Estimates, from a fitted model

For each compound: ML-estimated band gap [eV]; ML-estimated thermal conductivity λ [W/(m K)]; ML-estimated highest phonon frequency [cm⁻¹]; ML-estimated shear modulus G [gigapascals]
S1.58InSe0.42Cu, 1.36 3.4 327 25.0
Nd3Mg2H3Se5, 1.94 1.8 894 35.5
Mo0.71W0.29S2 (P63/mmc), 1.96 75 467 41.0
Zn2Sn0.05Ti0.95O4, 3.37 2.6 736 63
ZnAsSe3, 1.78 1.3 299 16.6
NaTe4AuO14, 2.58 3.5 863 35.2
YMgAsO, 2.07 4.4 460 52
Ca0.24Sr2.76SbN, 1.18 1.6 318 38.8
Ni0.7Ba0.3ZrO3, 3.22 3.0 774 88
SrHBr0.75I0.25, 4.47 1.3 848 18.7
Sc0.4Fe0.6VO4, 1.95 3.5 936 45.0
Mo0.96Nb0.04O2 (P21/c, monoclinic), 0.92 12 767 96
ZrBr2.73Cl0.5, 1.16 1.1 318 8.6
Mn0.34Zn0.66GeN2, 2.78 11 815 82
Rb2NaLaBr6, 5.21 0.57 185 7.4
VAs0.8Bi0.2O5, 2.35 3.3 1047 37.9
HgSe0.25S0.75, 0.74 0.80 292 15.5
As3BFe2O12, 3.07 4.6 1131 39.1
Rb0.98K0.02ErO2, 5.57 3.2 489 54
La0.9B0.1HO, 3.29 2.2 1531 41.2
Al0.15Ga0.85P, 2.30 27 431 53
Sn2SbSe0.39S1.61I3, 1.56 0.47 282 10.2
ZnSi0.7Sn0.3Sb2 (I-42d, tetragonal), 0.75 4.3 350 29.4
C0.97Ge0.03, 4.71 627 1381 401